Machine-learning estimates, not calculations

At the ML-r2SCAN+rVV10 level, Sr(001) on C-ended Ti3AlC(001) (antiperovskite structure) (remark: this method has passed no lab check, and failed one on pairs that react) shows a work of separation of 1.4 J/m². At the ML-r2SCAN+rVV10 level, P63/mmc PdTe(10-11) on Fm-3m ScSb(100) shows a work of separation of 1.1 J/m². According to ML-r2SCAN+rVV10, Pnnm CuSe2(101) on Pca21 PtGeSe(010) (remark: this method failed a lab check: work of separation) has a work of separation of 0.7 J/m². At the ML-r2SCAN+rVV10 level, the Fe(110)/NaTmS₂(101̄4) interface (remark: this method failed a lab check: work of separation) shows a work of separation of 1.7 J/m². At the ML-r2SCAN+rVV10 level, the InGaAs₂(100) [zincblende (110)]/LiH(100) interface shows a work of separation of 0.3 J/m². At the ML-r2SCAN+rVV10 level, the ScGe₂(010)/TiN(100) interface shows a work of separation of 1.6 J/m². At the ML-r2SCAN+rVV10 level, the HfH₂(101)/LaOS(110) interface (remark: this method failed a lab check: work of separation) shows a work of separation of 1.1 J/m². At the ML-r2SCAN+rVV10 level, an Al(001) coating on Si₂N₂O(010) (remark: this method failed its lab check) shows a work of separation of 1.8 J/m². According to ML-r2SCAN+rVV10, the Co₂MnGe(110)/Al(100) interface has a work of separation of 3.4 J/m². According to ML-r2SCAN+rVV10, Fm-3m LaS(100) on I4/mcm Hf2Si(211) has a work of separation of 1.6 J/m². According to ML-r2SCAN+rVV10, the Bi₄Se₃(0001)/Ag₂F(101̄0) interface has a work of separation of 0.7 J/m². At the ML-r2SCAN+rVV10 level, the HfSi₂(001)/Fe₃Si(100) interface shows a work of separation of 3.9 J/m². At the ML-r2SCAN+rVV10 level, Al(111) on TiO2(101) (rutile structure) (remark: this method failed a lab check: a work of adhesion's change between two substrates) shows a work of separation of 1.3 J/m². At the ML-r2SCAN+rVV10 level, the WSi₂(110)/NbSe₂(0001) interface shows a work of separation of 1.3 J/m². At the ML-r2SCAN+rVV10 level, the PrH₂(110)/Hf₅Te₄(110) interface shows a work of separation of 1.1 J/m². At the ML-r2SCAN+rVV10 level, the LuMg(100)/LaNi₂(100) interface shows a work of separation of 3 J/m².